Task: estimate the ML-HSE06 + spin-orbit coupling result for In0.3125Al0.6875N/In0.0625Al0.9375N on GaN(0001) (remark: this method failed a lab check).
Answer: hole barrier from the first layer into the second 0.52 eV

Task: estimate the ML-r2SCAN result for a film of Zn3Ir on a-SiO2 (remark: a learned potential made the glass).
Answer: unrelaxed work of separation 0.37 J/m²

Q: What does ML-RPBE give for the (1 0 0) facet of La6Ni3Sn14 (Pmm2)?
A: The adsorption energy of H by RPBE is -0.22 eV.

Q: What does ML-r2SCAN+rVV10 give for F-43m AlSb(110) on R-3m Sr2NI(10-14) (remark: this method failed a lab check)?
A: The work of separation is 0.68 J/m².